Bi₂InTe₃ (R3̄m), (In_Bi + Bi_In) defect complex, charge: 0
functional: ML-r2SCAN+rVV10
total energy change on exchanging the positions of two nearby atoms: 0.05 eV

TiTaC (R3m), C and Ta on each other's sites, charge: 0
functional: ML-r²SCAN
total energy change on exchanging the positions of two nearby atoms: 10.51 eV

Cu₅Zn₂ (C2/m), (Zn_Cu + Cu_Zn) defect complex, charge: 0
functional: ML-r²SCAN
total energy change on exchanging the positions of two nearby atoms: 0.06 eV

Tm2BiAuV4O16 (P-4m2), Bi and Tm on each other's sites, charge: 0
functional: ML-r²SCAN
total energy change on exchanging the positions of two nearby atoms: 0.17 eV

Pd5ZnS (P4/mmm), Pd and Zn on each other's sites, charge: 0
functional: ML-r²SCAN
total energy change on exchanging the positions of two nearby atoms: 1.50 eV

BaZn₂Sb₂ (Pnma), (Sb_Zn + Zn_Sb) defect complex, charge: 0
functional: ML-r²SCAN
total energy change on exchanging the positions of two nearby atoms: 2.32 eV

LaAl₇N₈ (Cm), (Al_La + La_Al) defect complex, charge: 0
functional: ML-r²SCAN
total energy change on exchanging the positions of two nearby atoms: -0.69 eV

NiCo2O4 (Imma), Ni and Co on each other's sites, charge: 0
functional: ML-r2SCAN+U
total energy change on exchanging the positions of two nearby atoms: 0.10 eV

BaCu₇As₄ (P6/mmm), (As_Cu + Cu_As) defect complex, charge: 0
functional: ML-r²SCAN
total energy change on exchanging the positions of two nearby atoms: 1.73 eV

In₃Sn₄ (I4/mmm), (Sn_In + In_Sn) defect complex, charge: 0
functional: ML-r²SCAN
total energy change on exchanging the positions of two nearby atoms: 0.10 eV

CuPt3O6 (Cmmm), Pt and Cu on each other's sites, charge: 0
functional: ML-r²SCAN
total energy change on exchanging the positions of two nearby atoms: 1.03 eV

BaAg₂SnS₄ (R3), (Ag_Ba + Ba_Ag) defect complex, charge: 0
functional: ML-r²SCAN
total energy change on exchanging the positions of two nearby atoms: 1.34 eV